Surrogate-model predictions

bilayer ZrTiS4 was studied in ML-r2SCAN+rVV10 (remark: this method failed a lab check), where its work of separation equals 0.296 J m⁻².